Learned estimates of DFT results for real and hypothetical materials (not calculations):

Q: What does ML-r²SCAN+rVV10 with HSE06 band edges give for post-perovskite CaPtO3(001) grown on PbFCl-type BaHBr(001)?
A: The ΔE_v (CaPtO3 relative to BaHBr) is 0.12 eV.

Task: estimate the ML-r²SCAN+rVV10 with HSE06 band edges result for orthorhombic Gd3NbO7(010) grown on orthorhombic SrSi6N8(110) (remark: 4f levels left out).
Answer: ΔE_v (Gd3NbO7 relative to SrSi6N8) -0.43 eV

Q: What does ML-r²SCAN+rVV10 with HSE06 band edges give for rhombohedral CdCN2(11-20) grown on spinel ZnAl2S4(100)?
A: The ΔE_v (CdCN2 relative to ZnAl2S4) is 0.61 eV.

Q: What does ML-r²SCAN+rVV10 with HSE06 band edges give for trigonal CaCd2P2(0001) grown on cubic BaO(100)?
A: The ΔE_v (CaCd2P2 relative to BaO) is 1.81 eV.